# Predictions of a model fitted to DFT for possibly hypothetical materials (not first-principles results)

Task: estimate the ML model of a dielectric-dependent hybrid + SOC result for the β-Ga2O3/β-AlGa0.75In0.25O3 heterojunction grown on β-AlGaO3(001) (remark: this method failed a lab check).
Answer: conduction band offset Ec(β-AlIn0.25Ga0.75O3) − Ec(β-Ga2O3) 0.5 eV